{"formula": "Mg24Fe2Ni5Ag6Pd3", "sg": "C2", "xc": "ML-r2SCAN", "P-wave velocity VP [km s⁻¹]": 4.85}
{"formula": "Y6InS5", "sg": "C2/m", "xc": "ML-r2SCAN", "P-wave velocity VP [km s⁻¹]": 5.56}
{"formula": "C14HfLuMo3Zr9", "sg": "R-3m", "xc": "ML-r2SCAN", "P-wave velocity VP [km s⁻¹]": 7.94}
{"formula": "Zr2TaS6", "sg": "C2/m", "xc": "ML-r²SCAN+rVV10", "P-wave velocity VP [km s⁻¹]": 3.91}
{"formula": "CuGaIrMg2", "sg": "Imm2", "xc": "ML-r2SCAN", "P-wave velocity VP [km s⁻¹]": 4.71}
{"formula": "Ca2GaIr2P", "sg": "P-3m1", "xc": "ML-r2SCAN", "P-wave velocity VP [km s⁻¹]": 4.20}
{"formula": "Au2Dy2Sn", "sg": "P4/mbm", "xc": "ML-r2SCAN", "P-wave velocity VP [km s⁻¹]": 3.45}
{"formula": "Ca2Ga8Y", "sg": "Immm", "xc": "ML-r2SCAN", "P-wave velocity VP [km s⁻¹]": 4.67}
{"formula": "Co2Dy3Ge4", "sg": "C2/m", "xc": "ML-r2SCAN", "P-wave velocity VP [km s⁻¹]": 4.49}
{"formula": "Ge10La3LiZn2", "sg": "P-3m1", "xc": "ML-r2SCAN", "P-wave velocity VP [km s⁻¹]": 4.31}
{"formula": "LaP3Pd4Si", "sg": "Cmm2", "xc": "ML-r2SCAN", "P-wave velocity VP [km s⁻¹]": 5.16}
{"formula": "Ag4Al2Mn", "sg": "Cm", "xc": "ML-r2SCAN", "P-wave velocity VP [km s⁻¹]": 4.30}
{"formula": "C4Hf3Nb", "sg": "Pm-3m", "xc": "ML-r2SCAN", "P-wave velocity VP [km s⁻¹]": 6.89}
{"formula": "CoGa2Pt", "sg": "P4/mmm", "xc": "ML-r2SCAN", "P-wave velocity VP [km s⁻¹]": 4.52}
{"formula": "C3Hg3S4V2", "sg": "P6_3", "xc": "ML-r2SCAN", "P-wave velocity VP [km s⁻¹]": 3.28}
{"formula": "BaSb10Si7", "sg": "P1", "xc": "ML-r2SCAN", "P-wave velocity VP [km s⁻¹]": 3.76}
{"formula": "C8H12PN3O", "sg": "Pa-3", "xc": "ML-r²SCAN+rVV10", "P-wave velocity VP [km s⁻¹]": 3.96}
{"formula": "Al3Mo4N3Zr2", "sg": "C2/c", "xc": "ML-r2SCAN", "P-wave velocity VP [km s⁻¹]": 7.24}
{"formula": "Cr5Ga2Si", "sg": "I4/mmm", "xc": "ML-r2SCAN", "P-wave velocity VP [km s⁻¹]": 5.87}
{"formula": "C3OsTh3", "sg": "Cmcm", "xc": "ML-r2SCAN", "P-wave velocity VP [km s⁻¹]": 4.46}
{"formula": "Ag3Cu3O8VZn", "sg": "I-4", "xc": "ML-r2SCAN", "P-wave velocity VP [km s⁻¹]": 4.55}
{"formula": "Ba2Ni2Ag", "sg": "Immm", "xc": "ML-r2SCAN", "P-wave velocity VP [km s⁻¹]": 2.91}
{"formula": "Al2Co3Ge2", "sg": "Immm", "xc": "ML-r2SCAN", "P-wave velocity VP [km s⁻¹]": 6.31}
{"formula": "CaSnO3", "sg": "P21/c", "xc": "ML-r2SCAN", "P-wave velocity VP [km s⁻¹]": 6.63}